Surrogate-model predictions

| compound | functional | remark | work of separation [J/m^2] |
|---|---|---|---|
| Cu2SnTe3(101) [Imm2]/TiAl3(101) [I4/mmm] interface | ML-estimated r²SCAN+rVV10 | - | 1.83 |
| I4/mmm In(001) on Pnma GeSe(100) | ML-estimated r²SCAN+rVV10 | this method failed a lab check: work of separation | 0.51 |